* hexagonal Al1 Co1 Gd3 S7 [P6_3]: ML-HSE estimated band gap Eg 2.12 eV
* monoclinic Br4 Mg1 Na2 [Cm]: ML-HSE estimated band gap Eg 5.15 eV
* Ga5SbSe6 [C2/m]: ML-HSE estimated band gap Eg 1.29 eV
* tetragonal Cu1 Hg2 Sr1 Te4 [I-4]: ML-HSE06+D3 estimated band gap Eg 0.00 eV
* monoclinic Cd3 O6 Se1 [C2/c]: ML-HSE estimated band gap Eg 2.15 eV
* triclinic C26H20N2S6 [P-1]: ML-HSE estimated band gap Eg 1.42 eV
* triclinic C18H34N4O10U [P-1]: ML-HSE estimated band gap Eg 3.88 eV
* triclinic Ac1 Mg4 N8 Ta1 Ti2 [P-1]: ML-DD-RSH-CAM with spin-orbit coupling estimated band gap Eg 3.00 eV
* Dy2GeI2 [R-3m]: ML-GW (G₀W₀@r2SCAN) (remark: 4f levels left out) estimated band gap Eg 0.80 eV
* orthorhombic Ba2 Ga1 Sc1 Te5 [Cmc2_1]: ML-HSE estimated band gap Eg 1.11 eV
* monoclinic Ba1 Ge2 La2 S8 [Cc]: ML-HSE estimated band gap Eg 3.41 eV
* monoclinic Co1 Fe1 Mg6 Mo2 O12 [C2]: ML-HSE estimated band gap Eg 1.77 eV
* monoclinic Ca4 Co1 O10 Y3 [Pm]: ML-HSE estimated band gap Eg 3.22 eV
* triclinic Cs1 F22 H6 N1 Si2 Sr1 [P1]: ML-HSE estimated band gap Eg 6.88 eV
* monoclinic Dy1 La1 N2 O12 Se2 [C2/c]: ML-HSE (remark: 4f levels left out) estimated band gap Eg 5.13 eV
* HfVCl6 [P-31c]: ML-HSE estimated band gap Eg 3.29 eV